* tetragonal MgNi3S2 [P4/mmm]: ML-DFT-r2SCAN interband ε2 (1.25 eV) 17
* tetragonal Rh2YSi2 [P4122]: ML-DFT-r2SCAN interband ε2 (1.25 eV) 28
* trigonal Au4Bi6Sn6Ca [P-3m1]: ML-DFT-r2SCAN interband ε2 (1.25 eV) 56
* orthorhombic VTiSi [Cmcm]: ML-DFT-r2SCAN interband ε2 (1.25 eV) 32
* Y3Ag2Fe4 [C2/m]: ML-DFT-r2SCAN interband ε2 (1.25 eV) 27
* triclinic MnB6Ir [P-1]: ML-DFT-r2SCAN interband ε2 (1.25 eV) 12
* Ni12Pt2Ag7 [P-6]: ML-DFT-r2SCAN interband ε2 (1.25 eV) 29
* NiRh5Se8 [F-43m]: ML-DFT-r2SCAN interband ε2 (1.25 eV) 17